BaRa7Mo4O16 (Pnma) by ML-DFT (r2SCAN) -> average linear thermal expansivity at T = 300 K 11 ppm/K